The following values are all machine-learning estimates of the named functional's results, rather than calculations or measurements. Some random noise has been added.

For interstitial Cu at the plane of contact between Cu and Si(110) (remark: an idealized interface), we find the ML-predicted r2SCAN segregation energy (dopant energy at the best interface site minus that inside the semiconductor) to be -1.4 eV.
For the binding energy of the complex (neutral defects, energy released on pairing) for Hf at an interstitial site complexed with F at an interstitial site (Hf_i–F_i) in Ge (germanium), the ML-predicted HSE06 value is 2.02 eV.
Our ML-predicted r2SCAN estimate of the interface segregation energy (referenced to the dopant inside the semiconductor, negative if the best interface site attracts it) for the Al-on-Ge substitution at the interface between Nb$_3$Ge and Ge(110) (remark: an idealized interface) is about -0.8 eV.
With ML-predicted r2SCAN+rVV10, the relaxed work of adhesion for Cr(110) bonded to Pd$_2$Si(11$\bar{2}$1) (Fe2P structure) with C at 0.81 monolayer coverage in between (remark: this method has passed no lab check, and failed one on pairs that react) is 1.7 J/m2.
The ML-predicted r2SCAN result for the dopant segregation energy (positive if the dopant prefers the semiconductor interior to every interface site) of an extra Ti atom between lattice sites placed at the Co-on-Si(100) interface (remark: an idealized interface) is about -1.2 eV.
This section concerns an overlayer of TiAl(101) on HfO$_2$(101) (tetragonal zirconia structure) with P at an areal density of 13.4 nm^-2 at the buried interface (remark: this method failed a lab check: a work of adhesion's change between two substrates), whose relaxed work of separation in ML-predicted r2SCAN+rVV10 is about 0.52 J/m2.
The complex binding energy for neutral defects (energy cost of separating the pair) obtained with ML-predicted HSE06 for Na at an interstitial site paired with a substitutional W impurity in diamond-cubic Ge (Fd-3m) is 1.2 eV.
This section concerns an overlayer of TiN(001) on WC-terminated W$_2$C(110) (ζ-Fe2N structure) with 6.3e14 N atoms per square centimetre at the buried interface (remark: this method has passed no lab check, and failed one on pairs that react), whose relaxed separation work (lower of the values for leaving the impurity on the film or on the substrate) in ML-predicted r2SCAN+rVV10 is about 1.5 J/m2.
Note on the Ru(0001)/C-terminated WC(0001) (tungsten carbide structure) junction incorporating 7.5e14 atoms/cm² of C (remark: not checked against measurements): relaxed separation energy per unit area with ML-predicted r2SCAN is about 3.2 J/m2.
Turning to the complex formed when the Mn_i defect joins a single SeV defect in diamond cubic Si (Fd-3m), the ML-predicted HSE06 neutral-interstitial binding energy amounts to about 3.2 eV.
Here the segregation energy (minimum dopant energy over interface sites minus its energy within the semiconductor) for N on a host lattice site at the plane of contact between Ti (hcp) and Si(100) (remark: an idealized interface) is given by ML-predicted r2SCAN as -3.07 eV.
Estimated Eb (positive = bound) for neutral defects for N on Ge's site next to interstitial Li in zinc-blende SiGe (F-43m, an ordered alloy) (ML-predicted HSE06): about 1.18 eV.
Entry for a cluster of one Bi and three N substituted next to a vacancy in α-germanium (remark: all defects neutral): ML-predicted HSE06 total vacancy-dopant binding energy = 7.2 eV.
For an overlayer of Pd(001) on YOF(0001) (rhombohedral oxyfluoride structure) with F impurities at 9.7e14 cm⁻² at the buried interface (remark: this method failed a lab check: a work of adhesion's change between two substrates), the work of adhesion (energy per area to part the interface into relaxed surfaces, leaving the impurity where the energy is lower) at the ML-predicted r2SCAN+rVV10 level of theory is 0.8 J/m2.
If ML-predicted HSE06 is used for H on As's site next to P on As's site in cubic BAs (F-43m), the resulting binding energy (positive if they attract) (between neutral defects) is 0.3 eV.
Next is an extra W atom between lattice sites at the interface of TiAl$_2$ on Si(110) (remark: an idealized interface), where ML-predicted r2SCAN puts the minimum segregation energy (interface minus semiconductor interior, at the most favourable site) at -2.1 eV.
At the ML-predicted r2SCAN level, the minimum segregation energy (interface minus semiconductor interior, at the most favourable site) for an interface between ZrGe and Ge(110) containing Ta at an interstitial site (remark: an idealized interface) is -3.41 eV.
